A fitted model's guesses for known or invented materials (not simulated directly)

Calculations on Cmce Ga(100) on Cmcm Y3Ge4(001) with ML-r²SCAN+rVV10 (remark: this method failed a lab check) yield a work of separation of 1.68 J m-2.

With ML-r²SCAN+rVV10, we obtain for hexagonal Nb₄AlC₃(0001) with a CsCl-type TbMg(100) overlayer (remark: this method failed a lab check) a work of separation of 2.85 J m-2.

With ML-r²SCAN+rVV10, we obtain for Pm-3m KMgF3(100) on Fm-3m UN2(110) (remark: this method failed a lab check) a work of separation of 1.04 J m-2.

Calculations on Fm-3m PbS(100) on Pbam Bi2Al4O9(100) with ML-r²SCAN+rVV10 (remark: this method failed a lab check) yield a work of separation of 0.41 J m-2.

Calculations on P-3m1 HfS2(0001) on P63mc AlN(10-10) with ML-r²SCAN+rVV10 (remark: this method failed a lab check) yield a work of separation of 0.51 J m-2.

Calculations on cubic ZrRu(110) with a cubic InP(111)B overlayer with ML-r²SCAN+rVV10 (remark: this method failed a lab check) yield a work of separation of 2.95 J m-2.

Calculations on tetragonal FePt(100) with a high-temperature BaGeO₃(001) overlayer with ML-r²SCAN+rVV10 (remark: this method failed a lab check) yield a work of separation of 1.44 J m-2.

With ML-r²SCAN+rVV10, we obtain for R-3c IrF3(10-11) on I-4 Zr3Te(110) (remark: this method failed a lab check) a work of separation of 5.30 J m-2.

With ML-r²SCAN+rVV10, we obtain for R-3m RbHoSe2(0001) on R-3m RbNdSe2(10-14), fit 2 (remark: this method failed a lab check) a work of separation of 0.24 J m-2.

Calculations on rhombohedral Ni₃S₂(101̄1) with a rutile-type IrO₂(110) overlayer with ML-r²SCAN+rVV10 (remark: this method failed a lab check) yield a work of separation of 1.58 J m-2.

With ML-r²SCAN+rVV10, we obtain for Fd-3m MgIn2S4(100) on Pmc21 AlGaN2(100) [wurtzite (11-20)] (remark: this method failed a lab check) a work of separation of 1.27 J m-2.

Calculations on P212121 BeO2H2(001) on P63/mmc MnTe(0001) with ML-r²SCAN+rVV10 (remark: this method failed a lab check) yield a work of separation of 0.39 J m-2.

Calculations on Fm-3m LuS(100) on Fm-3m BaO(100) with ML-r²SCAN+rVV10 (remark: this method failed a lab check) yield a work of separation of 1.05 J m-2.

With ML-r²SCAN+rVV10, we obtain for cubic PtSn₂(111) with a tetragonal BaTe₃(100) overlayer (remark: this method failed a lab check) a work of separation of 0.59 J m-2.

With ML-r²SCAN+rVV10, we obtain for tetragonal Pb₂ZrTiO₆(110) [perovskite (100)] with a tetragonal Hg₂GeSe₄(001) overlayer (remark: this method failed a lab check) a work of separation of 0.67 J m-2.

Calculations on trigonal Ni₂In₃(011̄1) with a cubic KBr(110) overlayer with ML-r²SCAN+rVV10 (remark: this method failed a lab check) yield a work of separation of 0.42 J m-2.

Calculations on rhombohedral NaHF₂(011̄2) with a hexagonal PtSn(101̄0) overlayer with ML-r²SCAN+rVV10 (remark: this method failed a lab check) yield a work of separation of 0.23 J m-2.

With ML-r²SCAN+rVV10, we obtain for cubic ZnS(110) with a D8m W₅Si₃(101) overlayer (remark: this method failed a lab check) a work of separation of 1.75 J m-2.

Calculations on MoSi2-type OsAl₂(001) with a cubic SrO(100) overlayer with ML-r²SCAN+rVV10 (remark: this method failed a lab check) yield a work of separation of 1.19 J m-2.

Calculations on cubic LaS(100) with a hexagonal FeSn(0001) overlayer with ML-r²SCAN+rVV10 (remark: this method failed a lab check) yield a work of separation of 1.79 J m-2.

With ML-r²SCAN+rVV10, we obtain for L12 Ni₃Si(110) with a cubic LaNi₂(100) overlayer, lattice match 4 (remark: this method failed a lab check) a work of separation of 3.97 J m-2.

Calculations on tetragonal Sr₄P₂O(110) with a layered perovskite Ca₃Ti₂O₇(100) overlayer with ML-r²SCAN+rVV10 (remark: this method failed a lab check) yield a work of separation of 0.85 J m-2.

Calculations on hexagonal BaAgP(101̄0) with a tetragonal Co₂B(101) overlayer with ML-r²SCAN+rVV10 (remark: this method failed a lab check) yield a work of separation of 1.94 J m-2.

Calculations on hexagonal CaIn₂P₂(0001) with a rhombohedral Ge₄As₂Te₇(0001) overlayer with ML-r²SCAN+rVV10 (remark: this method failed a lab check) yield a work of separation of 0.90 J m-2.